Values estimated by a neural network for possibly hypothetical materials (not calculations):

Q: What does ML-r²SCAN give for Cu2CdSiTe3S [Cm]?
A: The κL (avg., isotopically pure, 300 K, r2SCAN-BTE) is 3.6 W m-1 K-1.

Task: estimate the ML-HSE06 result for CaV3Pt6 [P42/nmc].
Answer: predicted electronic band gap 0.00 eV

Q: What does ML-r²SCAN give for Sc2BiCeO6 [P21/c]?
A: The optical permittivity ε_opt is 5.42.

Q: What does ML-r2SCAN+rVV10 with HSE06 band edges give for Nb(110)/ZnSb₂O₆(101) (remark: this method failed a lab check)?
A: The ΦBn is -0.50 eV.

Task: estimate the ML-r²SCAN result for the Zn–Pd antisite pair in Pd₃Zn₂ [Cmmm, orthorhombic] (charge: 0).
Answer: close anti-site pair energy 0.88 eV

Q: What does ML-r²SCAN give for a-(Ta₂O₅)₀.₄₉₃(ZrO₂)₀.₅₀₇ (remark: a learned potential made the glass)?
A: The static dielectric constant is 20.2.

Task: estimate the ML-HSE06+SOC result for the MgS/Al₀.₁₂₅In₀.₈₇₅As interface grown on InP(001) (remark: this method failed a lab check).
Answer: conduction band offset Ec(In₀.₈₇₅Al₀.₁₂₅As) − Ec(MgS) -1.13 eV

Q: What does ML-r²SCAN give for Be₅Al₆O₁₄ [P1, triclinic]?
A: The electron effective mass m* is 0.49 m_e.

Q: What does ML-r2SCAN+rVV10 give for a-In₂O₃–Ga₂O₃–ZnO (53.4 mol% In₂O₃, 16.1 mol% Ga₂O₃, 30.5 mol% ZnO) (remark: a learned potential made the glass)?
A: The mass density is 6.43 g/cm^3.

Task: estimate the ML-r²SCAN result for CuH₃₅C₂₇N₆O₆ [P6₃/m, hexagonal].
Answer: enthalpy of formation -0.18 eV/atom

Q: What does ML-r2SCAN+rVV10 with HSE06 band edges give for R-3m PdCoO2(01-15) on R3m MoS2(0001) (remark: this method failed a lab check)?
A: The ΦBn is 0.49 eV.

Q: What does ML-r2SCAN+rVV10 give for a-In₁₄Sb₂₂Te₆₄ (at.%) (remark: a learned potential made the glass)?
A: The mass density is 5.82 g/cm^3.

Task: estimate the ML-r2SCAN+rVV10 result for Rb₄I₃At [Cmmm, orthorhombic].
Answer: electron effective mass m* 0.33 m_e

Q: What does ML-r²SCAN give for Zr₂MnAl₃ [R3̄m, rhombohedral]?
A: The bulk modulus is 113 GPa.

Task: estimate the ML-r2SCAN+rVV10 result for Ti₁₆Sn₅C₁₂ [P6₃/mmc, hexagonal].
Answer: enthalpy of formation -0.91 eV/atom

Task: estimate the ML-r²SCAN result for Mg₂AsN₃ [P4̄3n, cubic].
Answer: average linear thermal expansivity at room temperature 4.3 10⁻⁶/K

Q: What does ML-r2SCAN+rVV10 give for YMnInSe3 [P21/m]?
A: The electron effective mass m* is 1.37 m_e.

Q: What does ML-r2SCAN+U give for ZrScCo₃O₇ [P3, trigonal] (remark: without LO-TO splitting)?
A: The highest optical phonon frequency at Γ is 682 cm^-1.

Task: estimate the ML-r²SCAN result for Nb₂Fe₃Mg [P6₃/mmc, hexagonal].
Answer: predicted electronic band gap 0.00 eV

Task: estimate the ML-r²SCAN result for a stack with a mixed oxide of niobium (50%) and titanium (50%) between amorphous SiO₂ and amorphous HfO₂ (remark: a learned potential made the glass; this method failed a lab check; the HfO2 is largely crystalline).
Answer: Vth shift -0.164 V

Q: What does ML-HSE06 give for Y₂CuSnSe₄ [Cmcm, orthorhombic]?
A: The predicted electronic band gap is 0.00 eV.

Task: estimate the ML-r²SCAN result for BaSrCuO₄ [I4mm, tetragonal].
Answer: unscreened plasma frequency 2.75 eV

Task: estimate the ML-r²SCAN result for the (013) surface of La2MnFe2 [Immm].
Answer: workfunction 2.88 eV

Task: estimate the ML-r²SCAN result for Mo5As6 [P-6m2].
Answer: bulk modulus 158 GPa

Q: What does ML-HSE06 give for the antimony vacancy (V_Sb) in Mg₂Sn₂SbP₃ [Cmcm, orthorhombic] (remark: further charges may be stable)?
A: The (1+/0) defect level above the top of the valence band is 0.37 eV.

Task: estimate the ML-r2SCAN+rVV10 result for a-(In₂O₃)₀.₂₈₂(GeO₂)₀.₄₇₃(Ga₂O₃)₀.₂₄₄ (remark: a learned potential made the glass).
Answer: mass density 5.61 g/cm^3

Q: What does ML-r²SCAN give for SrCo₂F₈ [I422, tetragonal] (temp. 300 K)?
A: The monoisotopic lattice thermal conductivity is 1.47 W m-1 K-1.

Task: estimate the ML-r²SCAN result for the Ge–Sn antisite pair in YSnGe [P6₃/mmc, hexagonal] (charge: 0).
Answer: close anti-site pair energy 0.07 eV

Q: What does ML-r²SCAN give for RbAgSiO₃ [Ibca, orthorhombic]?
A: The static dielectric constant ε0 is 6.9.

Q: What does ML-r2SCAN+rVV10 give for TiAl(101) on VN(001) (rock salt structure) (remark: this method failed a lab check)?
A: The interface separation energy is 2.41 J/m².

Task: estimate the ML-r2SCAN+rVV10 result for a-(SnO₂)₀.₆₃(Bi₂O₃)₀.₂₄(Ga₂O₃)₀.₁₃ (remark: a learned potential made the glass).
Answer: elastic modulus (E) 86 GPa

Task: estimate the ML-r²SCAN result for Zn₂AgO₃ [Aem2, orthorhombic].
Answer: enthalpy of formation -1.08 eV/atom